Calculated results with some random noise added

formula  space group  case  method  remark  result
wurtzite aluminum nitride  P6_3mc, No. 186  beryllium-hafnium pair (Be_Al–Hf_Al)  approximate DFT-HSE06  -  pair binding energy for EF at midgap (energy cost of separating the pair) 0.59 eV
HfZrO4  Pc  Al on Zr's site next to Ta on Hf's site, an ordered alloy  approximate DFT-HSE06  the host may rearrange around Al_Zr–Ta_Hf(+2); the host may rearrange around Al_Zr(+1)  pair binding energy for Al_Zr^+1 + Ta_Hf^+1 -> (Al_Zr-Ta_Hf)^+2 (energy cost of separating the pair) 0.16 eV
ZnTe  F-43m  Al on Zn's site next to a vacancy of Te  approximate DFT-HSE06  Al_Zn–v_Te can rearrange into a lower defect; v_Te can rearrange into a lower defect  pair binding energy for EF at the VBM (energy cost of separating the pair) -1.55 eV
hexagonal gallium nitride  -  boron-nitrogen pair (B_Ga–N_i)  approximate DFT-HSE06  -  pair binding energy for B_Ga^0 + N_i^+1 -> (B_Ga-N_i)^+1 (energy cost of separating the pair) 1.25 eV
zinc-blende AlAs  F-43m  vacancy of Al next to a vacancy of As  approximate DFT-HSE06  v_Al can rearrange into a lower defect  pair binding energy for V_Al^0 + V_As^+2 -> (V_Al-V_As)^+2 (energy cost of separating the pair) 2.21 eV
silicon-I  -  gold-fluorine pair (Au_Si–F_i)  approximate DFT-HSE06  -  pair binding energy for Au_Si^0 + F_i^-1 -> (Au_Si-F_i)^-1 (energy cost of separating the pair) 0.39 eV
bixbyite indium oxide  -  hafnium-silicon pair (Hf_In–Si_In)  approximate DFT-HSE06  -  pair binding energy for Fermi level at the host's own trapped hole's level (energy cost of separating the pair) 0.31 eV
2H-molybdenum disulfide  -  chlorine-vacancy pair (Cl_S–V_Mo)  approximate DFT-HSE06  -  pair binding energy for Cl_S^0 + V_Mo^-2 -> (Cl_S-V_Mo)^-2 (energy cost of separating the pair) 2.58 eV